Machine-learning estimates, not calculations

| formula | method | remark | work of separation [J/m²] |
|---|---|---|---|
| orthorhombic silicon diselenide (010) grown on tetragonal potassium uranate (001) | estimated r²SCAN+rVV10 | - | 0.2 |
| orthorhombic chromium monoboride (010) grown on trigonal barium zincate (01-12) | estimated r²SCAN+rVV10 | this method failed a lab check: work of separation | 2 |
| L12 VRh3 (100) grown on tetragonal CdZnTe2 (100) [zincblende (110)] | estimated r²SCAN+rVV10 | this method failed a lab check: work of separation | 2.23 |
| orthorhombic zirconium pentatelluride (010) grown on tantalum nitride (10-10) [P-62m] | estimated r²SCAN+rVV10 | - | 1.4 |
| tin (100)/palladium monosilicide (011) | estimated r²SCAN+rVV10 | this method has passed no lab check, and failed one on pairs that react | 1.55 |
| P6/mmm LaGa2(10-11) on Fm-3m ZrN(100) | estimated r²SCAN+rVV10 | - | 1.47 |
| cubic lithium sulfide (110) grown on tetragonal Bi2OS2 (001) | estimated r²SCAN+rVV10 | - | 0.6 |
| cubic gallium nitride (110) grown on cubic cobalt aluminate (110) | estimated r²SCAN+rVV10 | - | 2.03 |
| hexagonal niobium diboride (10-11) grown on hexagonal technetium (10-10) | estimated r²SCAN+rVV10 | - | 4.77 |
| F-43m LiAlGe(110) on Pm-3m RbAu(110) | estimated r²SCAN+rVV10 | - | 0.93 |
| Cmc21 Al4CO4(110) on P63mc BeO(10-10) | estimated r²SCAN+rVV10 | - | 1.43 |
| B1 thorium monoselenide (100) grown on α-Tl (0001) | estimated r²SCAN+rVV10 | - | 0.96 |
| Fd-3m LaNi2(111) on Fm-3m Yb(100) | estimated r²SCAN+rVV10 | - | 1.74 |
| pyrochlore bismuth iridate (111) grown on t-HfO2 (101) | estimated r²SCAN+rVV10 | this method failed a lab check: work of separation | 2.5 |
| CrB-type tantalum monoboride (001) grown on rhombohedral KSmS2 (10-14) | estimated r²SCAN+rVV10 | this method failed a lab check: work of separation | 1.46 |
| Cu3Au-type VIr3 (111) grown on tetragonal iron platinum (001) | estimated r²SCAN+rVV10 | - | 5.22 |